# Approximate values from a learned model (not simulated directly)

[ML-r2SCAN] Sr3Ga10Sb3As7 (C2/c), at 300 K: lattice thermal conductivity in 100 nm grains = 1.8 W/(m K)
[ML-r²SCAN+rVV10] KCuO (Cmcm), at 300 K: lattice thermal conductivity in 100 nm grains = 2.4 W/(m K)
[ML-r²SCAN+U] LaNiSbO6 (C2), at 300 K: lattice thermal conductivity in 100 nm grains = 5 W/(m K)
[ML-r2SCAN] hexagonal LaNb₇O₁₉ (P-6c2), at 300 K: lattice thermal conductivity in 100 nm grains = 1.6 W/(m K)
[ML-r2SCAN] P3BiO3 (C2/m), at 300 K: lattice thermal conductivity in 100 nm grains = 1.7 W/(m K)
[ML-r2SCAN] triclinic Cu₃W₂O₉ (P-1), at 300 K: lattice thermal conductivity in 100 nm grains = 1.2 W/(m K)
[ML-r2SCAN] rhombohedral La₂Ge₂Se₇ (R3m), at 300 K: lattice thermal conductivity in 100 nm grains = 0.4 W/(m K)
[ML-r²SCAN+U] monoclinic Ba₂AmMoO₆ (C2/m), at 300 K: lattice thermal conductivity in 100 nm grains = 1.7 W/(m K)
[ML-r²SCAN+U] Co2LiSnO6 (P-1), at 300 K: lattice thermal conductivity in 100 nm grains = 7 W/(m K)
[ML-r2SCAN] monoclinic K₃VO₃S (P2₁/m), at 300 K: lattice thermal conductivity in 100 nm grains = 0.7 W/(m K)
[ML-r²SCAN+U] hexagonal Re₃TiO₈ (P6₃mc), at 300 K: lattice thermal conductivity in 100 nm grains = 7 W/(m K)
[ML-r²SCAN+rVV10] orthorhombic ordered CaSe₀.₈S₀.₂ (Immm), at 300 K: lattice thermal conductivity in 100 nm grains = 6 W/(m K)
[ML-r2SCAN] orthorhombic Ca₃H₃BrCl₂O₃ (Imm2), at 300 K: lattice thermal conductivity in 100 nm grains = 1.7 W/(m K)
[ML-r²SCAN+U] monoclinic CuZnO₂ (C2/m), at 300 K: lattice thermal conductivity in 100 nm grains = 7 W/(m K)
[ML-r2SCAN] triclinic Sr₂Cu(HWO₃)₂(WO₃)₂ (P-1), at 300 K: lattice thermal conductivity in 100 nm grains = 2.0 W/(m K)
[ML-r2SCAN] orthorhombic manganese gallate (Pnma), at 300 K: lattice thermal conductivity in 100 nm grains = 4 W/(m K)